Estimated by a model fitted to DFT

zircon (ZrSiO4), Ba on Zr's site next to interstitial F
functional: ML-predicted HSE06
binding energy (positive if they attract) (Fermi level at the valence band's top): 0.81 eV

wurtzite AlN, Lu_Al-Mn_Al complex
functional: estimated HSE06
remark: shallow levels aren't counted
transition level above valence band (+1/0): 1.31 eV

4H-SiC, substitutional Nb on the C sublattice paired with an extra, interstitial Be atom
functional: estimated HSE06
equilibrium binding energy at mid-gap: 0.19 eV

rutile SnO2, complex of substitutional Zn on the Sn site and a single W atom replacing Sn at nearest-neighbour separation
functional: surrogate HSE06
remark: shallow levels aren't counted
+2/+1 transition level relative to the CBM (downward): 2.77 eV